At the ML-r2SCAN shifted to the HSE06 gap level, trigonal CsSnSbF6 (P3, no. 143) shows an ordinary-ray index of refraction at a wavelength of 589 nm of 1.72.